Surrogate-model predictions for known or invented materials:

When Rb2ThF6 (P-62m, No. 189) is calculated with ML-r2SCAN, the hole effective mass m_p* is 14.0 m_0.
When the a-ZrO2/crystalline Ru3Rh interface, with 7 interfacial O atoms per nm² is calculated with ML-r2SCAN (remark: a learned potential made the glass), the unrelaxed W_ad is 1.62 J/m².
We ran ML-r2SCAN+rVV10 on zircon-type ZrSiO4 (100) on a cubic BaS (100) substrate (remark: this method failed a lab check) and found that its interface separation energy is 0.68 J/m².
When a substitutional Mg impurity at the Ca site (Mg(Ca)) in PbCl2-type CaF2 (defect formation energy minimized over growth conditions) is calculated with ML-r2SCAN with HSE06 band edges (remark: further charges may be stable), the energy of defect formation with the Fermi level at the gap centre is 0.67 eV.
When interstitial H in Sr6Pd5O15 (C2) is calculated with ML-r2SCAN with HSE06 band edges (remark: further charges may be stable), the ε(+/0) − E_v is 1.65 eV.
When a WRh3 contact on InGaP2 (001) is calculated with ML-r2SCAN with HSE06 band edges (remark: this method failed a lab check), the n-type Schottky barrier height is 0.86 eV.
We ran ML-r2SCAN on Y2In on β-Ga2O3(001) and found that its interface energy is -5.42 J/m².
When Y7B10S2 (30-31) (P-6m2, No. 187) is calculated with ML-r2SCAN, the surface energy γ is 1.58 J/m².
When Sr5Si3 on H-terminated diamond(001) is calculated with ML-r2SCAN, the interface energy is 0.73 J/m².
We ran ML-r2SCAN on TlTiO3 (121) (Pnma, No. 62) and found that its ionisation energy is 6.04 eV.
We ran ML-r2SCAN on AuOF3 (Cmc21) and found that its electronic part of the relative permittivity at the r²SCAN level is 3.88.
We ran ML-r2SCAN on Cu and Ge on each other's sites in Cu3Zn3Ge4 (Im-3m) (charge: 0) and found that its swap energy ΔE_swap for two nearby atoms is 0.53 eV.